Estimated by a model fitted to DFT

Q: What does estimated r²SCAN+rVV10 give for cubic HfO2(111) covered by TiSi2(010) (Fddd) (remark: this method failed a lab check: work of separation)?
A: The interface separation energy is 1.11 J m⁻².

Task: estimate the estimated r²SCAN+rVV10 result for MgB2(10-11) covered by HoHg(111).
Answer: interface separation energy 2.27 J m⁻²

Task: estimate the estimated r²SCAN+rVV10 result for ThP(100) covered by Nb3B4(001).
Answer: interface separation energy 2.58 J m⁻²

Task: estimate the estimated r²SCAN+rVV10 result for Ag2F(01-11) covered by AcH2(110).
Answer: interface separation energy 2.94 J m⁻²

Q: What does estimated r²SCAN+rVV10 give for ScB12(110) covered by α-W(110)?
A: The interface separation energy is 4.76 J m⁻².

Q: What does estimated r²SCAN+rVV10 give for the interface between CoAl(110) and HfN(110) (remark: this method has passed no lab check, and failed one on pairs that react)?
A: The work of interfacial separation per unit area is 3.45 J m⁻².

Q: What does estimated r²SCAN+rVV10 give for Pnma ScAlO3(100) on Fd-3m CoAl2O4(110)?
A: The interface separation energy is 1.9 J m⁻².

Task: estimate the estimated r²SCAN+rVV10 result for the interface between Sc(0001) and LiTaO3(10−10) (remark: this method failed a lab check: a work of adhesion's change between two substrates).
Answer: work of interfacial separation per unit area 2.29 J m⁻²

Q: What does estimated r²SCAN+rVV10 give for Pnma Sb2Se3(101) on P4/nmm BaZrN2(001)?
A: The interface separation energy is 0.55 J m⁻².

Task: estimate the estimated r²SCAN+rVV10 result for K2Te(110) covered by Na(100) (remark: this method failed a lab check: work of separation).
Answer: interface separation energy 0.28 J m⁻²

Q: What does estimated r²SCAN+rVV10 give for LiBr(110) covered by WC(10-10) (remark: this method failed a lab check: work of separation)?
A: The interface separation energy is 0.35 J m⁻².

Task: estimate the estimated r²SCAN+rVV10 result for YGe(001) covered by Ru(0001).
Answer: interface separation energy 3.06 J m⁻²